# Surrogate-model predictions

crystal, symmetry, case, method, remark, result
Y5CoMg4, P4/mmm, -, ML-r2SCAN meta-GGA, -, transport spin polarization 16 %
Ta₂Ni₃Au₆, #12, -, ML-r2SCAN meta-GGA, -, ρλ along the most favorable axis 15 ×10⁻¹⁶ Ω m²
Sr₄Cu₂N, #139, -, ML-r2SCAN meta-GGA, -, volume-normalised absorption cross-section of a small spherical particle in water over 400–700 nm 27 μm²/μm³
Co₂ZnPt₈, #14, -, ML-r2SCAN meta-GGA, -, spin polarisation P(EF) -28 %
YbCe₇GaIr₃₅, #148, -, ML-r2SCAN meta-GGA, -, electronic DOS at the Fermi energy 1.0 per eV per atom
a-Fe₆₇P₁₅B₁₀W₈, -, -, ML-r2SCAN meta-GGA, a learned potential made the glass, mean coordination number (MCN) 12
TaNbIr₂, #123, -, ML-r2SCAN meta-GGA, -, interband ε2 at 2 eV 17
LiHgThCl₆, #149, -, ML-r2SCAN+rVV10, -, theoretical density 4.2 g/cm3
MgRuNbO₆, #102, -, ML-r2SCAN meta-GGA, -, universal anisotropy index (5G_V/GR + KV/KR − 6) 1.7
CaAsN, #11, -, ML-r2SCAN meta-GGA, -, L* 67
Hf₃Zr₂Fe, #65, -, ML-r2SCAN meta-GGA, -, interband ε2 at 1.5 eV 29
Zr₂Rh₅PtB, #107, -, ML-r2SCAN meta-GGA, -, volume-normalised absorption cross-section of a small spherical particle in water over 700–1350 nm 4.7 μm²/μm³
tavorite-type Fe(SO₄)F, #15, evaluated at temperature T = 300 K, ML-r2SCAN+U, -, percentage share of four-phonon interactions in the scattering of heat-conducting phonons 22
Lu₄Mg₃Ni₁₀Sb₃O₃₂, #8, -, ML-r2SCAN meta-GGA, -, estimated rate of change of the minimum vertical gap with the natural logarithm of volume 0.0 eV
Nd₃GeInO₇, #173, -, ML-r2SCAN and HSE06, -, maximum longitudinal piezoelectric voltage coefficient g33* 87 mV m/N
Ca4ThGa5, P4/mmm, -, ML-r2SCAN meta-GGA, -, bare Drude plasma energy 4.9 eV